Estimates, from a fitted model

For each compound: ML-estimated melting point [K]; ML-estimated thermal conductivity [W/m·K]; ML-estimated highest phonon frequency [cm⁻¹]
Sm26Ru8Ge9 = 1300 0.9 210
Ag3B (Pnma) = 1100 38 510
Sr2Eu = 1000 2.1 100
Rb2HgGe3Te8 = 760 0.47 260
Lu2Mn2Te7 = 1300 1.6 190
Ca4Te3O10 = 1400 2.0 750
Rb2CdBr4 = 780 0.68 170
KReS4 (I4_1/a) = 840 1.9 500